Surrogate-model predictions

compound & case & functional & result \\
\hline
Hf0.5Zr0.5O2 in hafnia's polar orthorhombic form, with Hf and Zr in alternate (001) planes & potassium atom occupying a hafnium site beside fluorine at an oxygen site & surrogate HSE06 & binding energy with pair and constituents neutral 5.05 eV \\
silicon & O_i defect with the Mg_Si substitutional defect as its nearest neighbour & estimated HSE06 & binding energy (Fermi level at mid-gap) 1.09 eV \\
monoclinic HfO2 & one As atom in place of a host Hf atom with W on the Hf sublattice as its nearest neighbour & ML-HSE06 & neutral complex dissociation energy 0.96 eV \\
wurtzite GaN & extra, interstitial potassium atom beside germanium at a gallium site & surrogate HSE06 & complex binding energy, Ge_Ga(+1) + K_i(+1) → Ge_Ga–K_i(+2) -0.44 eV \\